Machine-learning estimates, not calculations

Formula  Case  Method  Result
monoclinic HfO2  niobium replacing a hafnium atom beside substitutional manganese on the hafnium sublattice  estimated HSE06  complex binding energy, Mn_Hf(-2) + Nb_Hf(-1) → Mn_Hf–Nb_Hf(-3) -0.23 eV
rutile TiO2  Cl atom occupying an O site next to a missing Ti atom  ML-predicted HSE06  defect-pair binding energy for Cl_O(+1) + v_Ti(0) → Cl_O–v_Ti(+1) 1.12 eV
β-Ga2O3  nearest-neighbour configuration of one Fe atom in an interstitial position and one Li atom in an interstitial position  ML-HSE06  defect-pair binding energy for Fe_i(0) + Li_i(+1) → Fe_i–Li_i(+1) 0.19 eV
α-Al2O3  Re_Al substitution paired with a lithium interstitial  surrogate HSE06  pair binding energy (Re_Al(-1) + Li_i(+1) → Re_Al–Li_i(0)) 0.99 eV